Machine-learning estimates, not calculations

LaPb$_{3}$ (111) [Pm-3m] deposited on Hf$_{2}$S (0001) [P6$_{3}$/mmc]
functional: ML-estimated r2SCAN+rVV10
work of interfacial separation: 2.8 J/m²